Estimated by a model fitted to DFT

| Crystal | Method | Remark | Result |
|---|---|---|---|
| cubic Sc4C3(100) on top of cubic In2O3(100) | surrogate r²SCAN+rVV10 | - | separation work 3.49 J m⁻² |
| 3C-Ag(100) on top of tetragonal Cu2S(101) | surrogate r²SCAN+rVV10 | this method failed a lab check: work of separation | separation work 1.35 J m⁻² |
| cubic LuRh2(111) on top of cubic Yb(100) | surrogate r²SCAN+rVV10 | - | separation work 2.9 J m⁻² |
| α-Ti3SiC2(0001) on top of B2 NdCd(111) | surrogate r²SCAN+rVV10 | - | separation work 3.29 J m⁻² |
| β-Co(100) on top of cubic CoAl2O4(100) | surrogate r²SCAN+rVV10 | this method failed a lab check: work of separation | separation work 2.36 J m⁻² |
| Bi(0001) on a scheelite-type BaWO4(001) substrate | surrogate r²SCAN+rVV10 | this method failed a lab check: a work of adhesion's change between two substrates | ideal work of separation (W_sep) 0.27 J m⁻² |
| hexagonal Nb3S4(10-10) on top of orthorhombic CaTi2O4(010) | surrogate r²SCAN+rVV10 | - | separation work 1.7 J m⁻² |
| tetragonal Sr2TiO4(001) on top of trigonal AgScSe2(10-14) | surrogate r²SCAN+rVV10 | - | separation work 0.86 J m⁻² |
| ε-Cu15Si4(110) on top of NaCl-type KH(110) | surrogate r²SCAN+rVV10 | this method failed a lab check: work of separation | separation work 1.05 J m⁻² |
| hexagonal Ta2GaC(0001) on top of rhombohedral PdCoO2(01-12) | surrogate r²SCAN+rVV10 | - | separation work 4.06 J m⁻² |
| tetragonal TiAl(001) on top of trigonal Ag2F(01-11) | surrogate r²SCAN+rVV10 | - | separation work 3.74 J m⁻² |
| tetragonal TaP(101) on top of face-centered cubic Rh(110) | surrogate r²SCAN+rVV10 | - | separation work 4.6 J m⁻² |
| P4/mmm TiAl(101) on Pnnm OsSb2(010) | surrogate r²SCAN+rVV10 | this method failed a lab check: work of separation | separation work 2.41 J m⁻² |
| P4/mmm CoPt(100) on R-3m KLaO2(10-14) | surrogate r²SCAN+rVV10 | this method failed a lab check: work of separation | separation work 1.59 J m⁻² |
| Fm-3m Rh(100) on R-3m RbYS2(0001) | surrogate r²SCAN+rVV10 | this method failed a lab check: work of separation | separation work 0.39 J m⁻² |
| monoclinic TaTe2(20-1) on top of monoclinic Nb2O5(100) | surrogate r²SCAN+rVV10 | this method failed a lab check: work of separation | separation work 0.31 J m⁻² |
| trigonal La2O2S(0001) on top of cubic C(110) | surrogate r²SCAN+rVV10 | - | separation work 1.68 J m⁻² |
| body-centered cubic W(110) on top of hexagonal SrCuAs(10-10) | surrogate r²SCAN+rVV10 | this method failed a lab check: work of separation | separation work 2.07 J m⁻² |
| cubic HfN(100) on top of hexagonal WN(10-12) | surrogate r²SCAN+rVV10 | - | separation work 2.99 J m⁻² |
| tetragonal LaOF(100) on top of triclinic Te3SeO8(001) | surrogate r²SCAN+rVV10 | - | separation work 0.5 J m⁻² |
| face-centered cubic Th(110) on top of orthorhombic NiGe(011) | surrogate r²SCAN+rVV10 | - | separation work 3.14 J m⁻² |
| tetragonal WB(112) on top of trigonal BaMg2P2(10-11) | surrogate r²SCAN+rVV10 | this method failed a lab check: work of separation | separation work 1.34 J m⁻² |
| cubic CsPbF3(110) on top of trigonal CaIr2P2(10-10) | surrogate r²SCAN+rVV10 | - | separation work 0.95 J m⁻² |
| hexagonal Zr(0001) on top of tetragonal W2B(001) | surrogate r²SCAN+rVV10 | - | separation work 5 J m⁻² |